Surrogate-model predictions

* P6322 Ni3N(0001) on P4/nmm SmSF(001): estimated r2SCAN+rVV10 (remark: this method failed a lab check: work of separation) work of separation 1.98 J m⁻²